Machine-learning estimates, not calculations

According to estimated HSE06, the O vacancy next to one Mo atom in place of a host Ge atom in quartz-type GeO2 has a pair binding energy (Mo_Ge(+1) + v_O(0) → Mo_Ge–v_O(+1)) of 0.84 eV.
At the ML-predicted HSE06 level, a nearest-neighbor pair of a H_i interstitial and a C_Zr substitution in zircon-type ZrSiO4 shows a complex binding energy with E_F at mid-gap of 1.79 eV.
According to ML-HSE06, Fe on the Al site next to La replacing an Al atom in wurtzite AlN has a binding energy associated with Fe_Al(0) + La_Al(0) → Fe_Al–La_Al(0) of 0.2 eV.
According to ML-predicted HSE06, a Ga_Mg substitution paired with a Ni atom at an interstitial site in MgO [Fm-3m] has a binding energy of the pair in charge state +1 of 0.38 eV.
According to estimated HSE06, a nearest-neighbor pair of a vacancy on the sulfur site and beryllium replacing a tungsten atom in bulk 2H-WS2 (remark: shallow levels aren't counted) has a ε(-2/-3) referenced to the valence band edge of 1.13 eV.
According to surrogate HSE06, a complex of Sc replacing a Ga atom and a C interstitial in wurtzite GaN has a binding energy (positive if they attract) (Sc_Ga(0) + C_i(0) → Sc_Ga–C_i(0)) of 0.48 eV.
According to ML-predicted HSE06, a Mo_Al substitution beside substitutional As on the Al sublattice in alpha-Al2O3 [R-3c] has a E_B (neutral) of 0.44 eV.
At the estimated r2SCAN level, interstitial Ta atoms carrying total charge 0 in BAs (zinc-blende) shows a kinetic barrier to long-range diffusion of 2.01 eV.